| compound | symmetry | method | sunlight absorbed by an opaque piece [%] |
|---|---|---|---|
| LaRh2GaSi | P4/nmm, tetragonal | ML-r2SCAN | 41 |
| La2Sc4MnNi6Ag3 | P-62m, hexagonal | ML-r2SCAN | 40 |
| TiCu2 | Cmmm | ML-r2SCAN | 44 |
| TaMn2Ga5 | I4/mmm, tetragonal | ML-r2SCAN | 43 |
| CaLaNiSi | Amm2, orthorhombic | ML-r2SCAN | 47 |
| La3Co2Al3 | Cmcm | ML-r2SCAN | 42 |
| Fe6Co3B4Ru3Pt3 | P4/mmm, tetragonal | ML-r2SCAN | 37 |
| BaNi5Si2 | Immm | ML-r2SCAN | 40 |